Surrogate-model predictions

NdSb(100)/ferroelectric orthorhombic ZrO2(100) interface / ML-r²SCAN+rVV10 (remark: this method failed a lab check: work of separation) / work of separation (WoS) 1.09 J/m²
K2MgH4(001)/LaCuOS(001) interface / ML-r²SCAN+rVV10 / work of separation (WoS) 1.5 J/m²
BaTiF6(01-12)/SiO2(001) (I-42d) interface / ML-r²SCAN+rVV10 / work of separation (WoS) 1.82 J/m²
TaC(100)/BP(110) interface / ML-r²SCAN+rVV10 (remark: this method failed a lab check: work of separation) / work of separation (WoS) 1.33 J/m²
NbB(001)/PdHg(101) interface / ML-r²SCAN+rVV10 / work of separation (WoS) 2.97 J/m²
Ni(111) on top of LaAlO3(11−20) / ML-r²SCAN+rVV10 (remark: this method failed a lab check: a work of adhesion's change between two substrates) / interfacial cleavage energy 1.45 J/m²
SiTe2(10-10)/δ-NbN(100) interface / ML-r²SCAN+rVV10 / work of separation (WoS) 1.14 J/m²
P-6m2 NbN(10-10) on Fm-3m PbTe(100) / ML-r²SCAN+rVV10 (remark: this method failed a lab check: work of separation) / work of separation (WoS) 0.52 J/m²
MgPd(111)/Pt2Si(100) interface / ML-r²SCAN+rVV10 / work of separation (WoS) 3.13 J/m²
Fd-3m Si(111) on Fd-3m Ag2MoO4(111) / ML-r²SCAN+rVV10 / work of separation (WoS) 1.85 J/m²
Ga(100)/Cu3Al(100) interface / ML-r²SCAN+rVV10 / work of separation (WoS) 2.29 J/m²
Fm-3m Rb2O(111) on P21/c As2Se3(010) / ML-r²SCAN+rVV10 / work of separation (WoS) 0.43 J/m²
KLaO2(0001)/cubic ZnS(111)B interface / ML-r²SCAN+rVV10 / work of separation (WoS) 1.03 J/m²
bcc W(111)/CaPtF6(01-12) interface / ML-r²SCAN+rVV10 (remark: this method failed a lab check: work of separation) / work of separation (WoS) 3 J/m²
Na(110) on TiO2(001) (brookite structure) / ML-r²SCAN+rVV10 (remark: this method failed a lab check: a work of adhesion's change between two substrates) / interfacial cleavage energy 1.15 J/m²
NiAs(10-10)/cubic C(110) interface / ML-r²SCAN+rVV10 (remark: this method failed a lab check: work of separation) / work of separation (WoS) 2.37 J/m²
Nb3Si(100)/Fe2O3(01-12) interface / ML-r²SCAN+rVV10 (remark: this method failed a lab check: work of separation) / work of separation (WoS) 2.62 J/m²
TbAs(100)/cubic GeTe(110) interface / ML-r²SCAN+rVV10 (remark: this method failed a lab check: work of separation) / work of separation (WoS) 0.7 J/m²
Ag2BaGeS4(100)/NaLuS2(0001) interface / ML-r²SCAN+rVV10 / work of separation (WoS) 0.33 J/m²
Mo3Ge(111)/K2SnCl6(111) interface / ML-r²SCAN+rVV10 (remark: this method failed a lab check: work of separation) / work of separation (WoS) 1.79 J/m²
Fm-3m Ag(110) on Cmmm BiTi8O7(010) / ML-r²SCAN+rVV10 / work of separation (WoS) 1.64 J/m²
F-43m TmNiSb(100) on Fm-3m AgCl(100) / ML-r²SCAN+rVV10 / work of separation (WoS) 1.44 J/m²
BaO(100)/TiS3(001) interface / ML-r²SCAN+rVV10 / work of separation (WoS) 0.47 J/m²
Pm-3m ScAl3(110) on Pbca PdS2(001) / ML-r²SCAN+rVV10 (remark: this method failed a lab check: work of separation) / work of separation (WoS) 1.6 J/m²
Hf2Ge(112)/Ba4As2O(101) interface / ML-r²SCAN+rVV10 (remark: this method failed a lab check: work of separation) / work of separation (WoS) 1.37 J/m²
tetragonal MoO2(101)/Ti3Se4(10-10) interface / ML-r²SCAN+rVV10 / work of separation (WoS) 2.09 J/m²
I41/amd Zr9S2(001) on P4/nmm BaHCl(001) / ML-r²SCAN+rVV10 (remark: this method failed a lab check: work of separation) / work of separation (WoS) 0.65 J/m²
F-43m Li2AgSb(110) on F-43m CuCl(110) / ML-r²SCAN+rVV10 / work of separation (WoS) 0.97 J/m²
HoTl(100)/CaTiO3(001) interface / ML-r²SCAN+rVV10 (remark: this method failed a lab check: work of separation) / work of separation (WoS) 2.19 J/m²
ZrTe5(010)/Zr3AlN(001) interface / ML-r²SCAN+rVV10 / work of separation (WoS) 1.53 J/m²
Fm-3m Co2MnGa(100) on C2/m Pt3Si(110) / ML-r²SCAN+rVV10 / work of separation (WoS) 4.38 J/m²
SrTl(110)/Pd20Te7(01-12) interface / ML-r²SCAN+rVV10 / work of separation (WoS) 2.15 J/m²